Values estimated by a neural network for known or invented materials (not first-principles results):

We ran ML-r²SCAN+rVV10 and r²SCAN on ordered Zn0.25Cd0.75Te (space group P-43m, no. 215) and found that its effective g_33 along the optimum direction is 18 mV m/N.
We ran ML-r²SCAN on YCuHg2BSe6 (space group I-42m) and found that its effective g_33 along the optimum direction is 72 mV m/N.
When the europium cobalt fluoride EuCoF4 (space group Cc, no. 9) is calculated with ML-PBEsol+U, the effective g_33 along the optimum direction is 107 mV m/N.
When the lithium cobalt sulfide LiCoS2 (space group Pmc21, no. 26) is calculated with ML-r²SCAN and PBEsol+U, the effective g_33 along the optimum direction is 42 mV m/N.
We ran ML-r²SCAN on Co(OH)3 (space group P212121, no. 19) and found that its effective g_33 along the optimum direction is 9 mV m/N.
We ran ML-r²SCAN+rVV10 and r²SCAN on Na2BeSiSe4 (space group Pc, no. 7) and found that its effective g_33 along the optimum direction is 155 mV m/N.
When the strontium gallium vanadium oxide Sr3GaV2O9 (space group C2, no. 5) is calculated with ML-r²SCAN+U and HSE06, the effective g_33 along the optimum direction is 23 mV m/N.
We ran ML-r²SCAN+U and HSE06 on MgTi2Mn2Cu2O10 (space group P1, no. 1) and found that its effective g_33 along the optimum direction is 47 mV m/N.
When Li2VO(P2O7) (space group P4bm, no. 100) is calculated with ML-r²SCAN+U and HSE06, the effective g_33 along the optimum direction is 133 mV m/N.
We ran ML-r²SCAN on CaGeSi3O9 (space group P-6c2, no. 188) and found that its effective g_33 along the optimum direction is 7 mV m/N.
We ran ML-r²SCAN on Na3AsO(NO3)(O2)2 (space group Cm, no. 8) and found that its effective g_33 along the optimum direction is 126 mV m/N.
We ran ML-r²SCAN on Li2ZnSiO4 (space group I-42m, no. 121) and found that its effective g_33 along the optimum direction is 64 mV m/N.
We ran ML-r²SCAN on MgZnSeS (space group P3m1, no. 156) and found that its effective g_33 along the optimum direction is 87 mV m/N.
When MgCd3Te4 (space group Amm2) is calculated with ML-r²SCAN+rVV10 and r²SCAN, the effective g_33 along the optimum direction is 38 mV m/N.
When the yttrium gallium oxide Y3GaO6 (space group Cmc21, no. 36) is calculated with ML-r²SCAN, the effective g_33 along the optimum direction is 18 mV m/N.
When NdGe2Bi3O10 (space group F-43m, no. 216) is calculated with ML-r²SCAN, the effective g_33 along the optimum direction is 18 mV m/N.
When LiHC4O4Br2 (space group P1, no. 1) is calculated with ML-r²SCAN, the effective g_33 along the optimum direction is 220 mV m/N.
When Y2AlCrO6 (space group R3) is calculated with ML-r²SCAN+U and HSE06, the effective g_33 along the optimum direction is 70 mV m/N.
We ran ML-r²SCAN+U and HSE06 on SrBiGaTiO6 (space group R3) and found that its effective g_33 along the optimum direction is 58 mV m/N.
When the mercury gold fluoride HgAu2F8 (space group I422, no. 97) is calculated with ML-r²SCAN, the effective g_33 along the optimum direction is 10 mV m/N.
When ordered Zn0.5Cd0.5S (space group Cm, no. 8) is calculated with ML-r²SCAN, the effective g_33 along the optimum direction is 54 mV m/N.
When the sodium lithium oxide Na2LiO3 (space group P1, no. 1) is calculated with ML-r²SCAN, the effective g_33 along the optimum direction is 68 mV m/N.
When Cu3NbSe3S (space group R3m, no. 160) is calculated with ML-r²SCAN, the effective g_33 along the optimum direction is 54 mV m/N.
When the cesium silver thorium telluride Cs2Ag2ThTe4 (space group C222, no. 21) is calculated with ML-r²SCAN+rVV10 and r²SCAN, the effective g_33 along the optimum direction is 14 mV m/N.